Ga10Tl10Te9Se6 in R-3, rhombohedral by ML-HSE06 -> estimated band gap 1.07 eV
CoAsTe in P21, monoclinic by ML-HSE06 -> estimated band gap 0.78 eV